# Surrogate-model predictions for real and hypothetical materials (not first-principles results)

According to ML-r2SCAN with HSE06 band edges, O_i in LuNbO4 (lutetium niobate) [P2/c] (remark: further charges may be stable) has an ε(+/0) − Ev of 0.95 eV.